Surrogate-model predictions (not simulated directly):

Q: What does ML-r2SCAN meta-GGA give for PdSi on AlSb(001)?
A: The γ_int is 0.43 J/m2.

Q: What does ML-r2SCAN+rVV10 give for I41/amd YSi2(001) on top of Pnma BeAl2O4(100) (remark: this method failed a lab check)?
A: The W_sep is 1.50 J/m2.